Surrogate-model predictions

Calculations on the nearest-neighbour pair of Nb at a site normally held by C and C substituting for Si in 4H-SiC with ML-HSE06 yield an energy lowering upon pairing, C_Si(0) + Nb_C(-1) → C_Si–Nb_C(-1) of 2.38 eV. Calculations on Ti at a site normally held by Ga as a nearest neighbour of interstitial Be in beta-Ga2O3 (space group C2/m) with ML-predicted HSE06 yield a binding energy for all-neutral constituents of 0.09 eV. With surrogate HSE06, we obtain for the nearest-neighbour configuration of the F-on-Te substitution and Cu at a site normally held by Cd in zinc-blende CdTe (space group F-43m) a complex binding energy, Cu_Cd(-1) + F_Te(+1) → Cu_Cd–F_Te(0) of 0.47 eV. With ML-predicted HSE06, we obtain for O on N's site next to interstitial Cu in wurtzite GaN (space group P63mc) a complex binding energy, O_N(+1) + Cu_i(-1) → O_N–Cu_i(0) of 1.09 eV. With ML-HSE06, we obtain for Zn on the W sublattice paired with one Cl atom in place of a host S atom at nearest-neighbour distance in 2H-WS2 a binding energy of the neutral pair of 2.17 eV. With ML-predicted HSE06, we obtain for magnesium replacing an aluminum atom next to niobium in place of one aluminum atom in alpha-Al2O3 (space group R-3c) a binding energy of the +1 complex of 1 eV. Calculations on the Ga-on-O substitution paired with an interstitial K atom at nearest-neighbour distance in cubic Y2O3 (space group Ia-3) with surrogate HSE06 yield a reaction energy gain for Ga_O(0) + K_i(+1) → Ga_O–K_i(+1) of 0.31 eV. Calculations on a complex of a vacant In site and the Cu_i defect at nearest-neighbour separation in zinc-blende InP (space group F-43m) with ML-estimated HSE06 yield a complex binding energy for total charge -2 of 1.82 eV. With ML-HSE06, we obtain for As on O's site next to interstitial F in monoclinic ZrO2 (space group P21/c) a defect-pair binding energy for As_O(+3) + F_i(-1) → As_O–F_i(+2) of 2.16 eV. Calculations on a complex of Sc replacing a Hf atom and a Si_Hf substitution in monoclinic HfO2 (space group P21/c) with ML-predicted HSE06 yield a reaction energy gain for Sc_Hf(-1) + Si_Hf(+1) → Sc_Hf–Si_Hf(0) of 0.54 eV. Calculations on the nearest-neighbour pair of a single Hf vacancy and the Cu_Zr substitutional defect in Hf0.5Zr0.5O2 in hafnia's polar orthorhombic form, with Hf and Zr in alternate (001) planes with ML-HSE06 yield a stabilization energy of the pair in Cu_Zr(-2) + v_Hf(-1) → Cu_Zr–v_Hf(-3) of 0.88 eV. With estimated HSE06, we obtain for Be in place of one Ge atom next to a Ti_Ge substitution in α-quartz GeO2 a binding energy for Be_Ge(-1) + Ti_Ge(0) → Be_Ge–Ti_Ge(-1) of 0.37 eV. Calculations on the H_i defect and Sn substituting for Al on neighbouring sites in wurtzite AlN with estimated HSE06 yield a complex binding energy for total charge 0 of 1.08 eV. With surrogate HSE06, we obtain for a complex of Hf occupying one In site and the Ca-on-In substitution at nearest-neighbour separation in bixbyite In2O3 (space group Ia-3) a stabilization energy of the pair in Ca_In(-1) + Hf_In(+1) → Ca_In–Hf_In(0) of 0.54 eV. Calculations on Zr on Zn's site next to a vacancy of Zn in zinc-blende ZnSe with estimated HSE06 yield an association energy for Zr_Zn(+2) + v_Zn(-2) → Zr_Zn–v_Zn(0) of 1.62 eV. Calculations on a Fe_i interstitial paired with a H_i interstitial in α-quartz SiO2 with ML-estimated HSE06 yield a charge-neutral pair binding energy of 1.67 eV. With ML-estimated HSE06, we obtain for the nearest-neighbour pair of a single Nb atom replacing Zn and a single Ga atom replacing Zn in wurtzite ZnO a neutral binding energy of -0.46 eV. Calculations on the Li_B-S_N pair in hexagonal BN with surrogate HSE06 yield a binding energy (positive if they attract) (Li_B(0) + S_N(+1) → Li_B–S_N(+1)) of 2.24 eV. Calculations on tellurium substituting for silicon next to an extra, interstitial sodium atom in diamond cubic Si (space group Fd-3m) with ML-HSE06 yield a pair binding energy (Te_Si(+1) + Na_i(+1) → Te_Si–Na_i(+2)) of -0.23 eV. With ML-estimated HSE06, we obtain for the F_As-Re_B pair in cubic BAs (space group F-43m) a binding energy with the Fermi level at the valence band's top of 0.27 eV. Calculations on Ba at a site normally held by Si and the Zn-on-Hf substitution side by side in hafnon (HfSiO4) with ML-predicted HSE06 yield an energy released by the reaction Ba_Si(-2) + Zn_Hf(-2) → Ba_Si–Zn_Hf(-4) of -0.72 eV. With ML-HSE06, we obtain for the nearest-neighbour pair of Na on the Si sublattice and the As-on-O substitution in orthorhombic Si2N2O a binding energy of the complex formed via As_O(+1) + Na_Si(+1) → As_O–Na_Si(+2) of 5.19 eV. Calculations on a Zr_Si substitution next to a Na atom at an interstitial site in β-Si3N4 with estimated HSE06 yield a binding energy with pair and constituents neutral of 1.77 eV. With ML-estimated HSE06, we obtain for the F_As-In_Al pair in zinc-blende AlAs (space group F-43m) a binding energy with pair and constituents neutral of 0.75 eV. Calculations on the Al_Ge-Cl_i pair in Ge-I with ML-predicted HSE06 yield a binding energy associated with Al_Ge(-1) + Cl_i(+1) → Al_Ge–Cl_i(0) of 0.9 eV. Calculations on the first-neighbour pair formed by the Sc-on-Sn substitution and the W_Sn substitutional defect in rutile SnO2 with ML-estimated HSE06 yield a reaction energy gain for Sc_Sn(-1) + W_Sn(+1) → Sc_Sn–W_Sn(0) of 0.73 eV. Calculations on the W_Al-Zn_Al pair in rhombohedral LaAlO3 (space group R-3c) with estimated HSE06 yield a binding energy associated with W_Al(+1) + Zn_Al(-1) → W_Al–Zn_Al(0) of 0.26 eV. Calculations on a Si_Ga substitution next to an extra, interstitial Na atom in zinc-blende GaAs with surrogate HSE06 yield a binding energy in the neutral charge state of -0.09 eV. Calculations on the Al_Ga-S_O complex in InGaZnO4 (space group P2/m) (an ordered alloy) with ML-predicted HSE06 yield a binding energy (positive if they attract) (between neutral defects) of -0.09 eV. With ML-estimated HSE06, we obtain for zinc in place of one titanium atom next to interstitial iron in anatase TiO2 a binding energy (positive if they attract) (Zn_Ti(-1) + Fe_i(+3) → Zn_Ti–Fe_i(+2)) of 0.95 eV.